{"formula": "MgAl2Ga2Bi24Te2O47", "sg": "Cc", "xc": "ML-HSE06", "ε∞": 5.11}
{"formula": "amorphous Ni87Ta13", "xc": "ML-r²SCAN", "remark": "a learned potential made the glass; the modulus is about 15% above a fully relaxed glass's", "elastic modulus [GPa]": 137}
{"formula": "trigonal Pt2 Se3 Sn1", "sg": "P-3m1", "case": "(0001)-oriented surface", "xc": "ML-r²SCAN", "vacuum work function [eV]": 4.68}
{"formula": "CrB(111)/Gd2Sn2O7(110)", "xc": "ML-r2SCAN+rVV10 with HSE06 band edges", "remark": "this method failed a lab check; 4f levels left out", "electron Schottky barrier [eV]": 1.28}